A machine-learned model estimated all of the following values to approximate the stated functional; they are not calculations or measurements. Some random noise has been added.

With the estimated r2SCAN+rVV10 functional, the relaxed work of separation for TiN(001) in contact with polar orthorhombic hafnia-type ZrO2(210) across an interface containing 12.1 atoms of Cl per square nanometre (remark: this method failed a lab check: a work of adhesion's change between two substrates) works out to about 0.7 J/m2.
For a system consisting of an interface holding S at 1/2 monolayer coverage between Re(0001) and ZnO(10-10) (wurtzite structure) (remark: this method failed a lab check: a work of adhesion's change between two substrates), the estimated r2SCAN+rVV10 relaxed work of separation (impurity left on the energetically preferred surface) is 0.3 J/m2.
Evaluating the relaxed separation work for the interface between Pt(111) and MgO(110) (rock salt structure) containing 12.6 B atoms per square nanometre (remark: not checked against measurements) with estimated r2SCAN gives about 2.85 J/m2.
Entry for the Be(0001)-on-Ti-ended TiB2(0001) (aluminium diboride structure) interface carrying 4.7e14 atoms/cm² of S (remark: this method has passed no lab check, and failed one on pairs that react): estimated r2SCAN+rVV10 relaxed work of separation (impurity left on the energetically preferred surface) = about 0.9 J/m2.
For reference, the estimated r2SCAN relaxed film-substrate work of separation for the NiAl(110)/WB(110) (α-MoB structure) junction incorporating C at a coverage of 3/4 ML (remark: not checked against measurements) is about 1.9 J/m2.
Property: interfacial work of separation (both surfaces relaxed, impurity retained by the one that binds it more strongly); system: an interface holding 6.6 atoms of F per square nanometre between Pt(001) and BiOCl(001) (matlockite structure) (remark: this method failed a lab check: a work of adhesion's change between two substrates); estimated r2SCAN+rVV10 value: 0.6 J/m².
In estimated r2SCAN, the work of separation after relaxation associated with a film of Ni(001) on O-ended PtCoO2(0001) (delafossite structure) with 1/4 ML of N at the interface (remark: not checked against measurements) is 1.97 J/m².
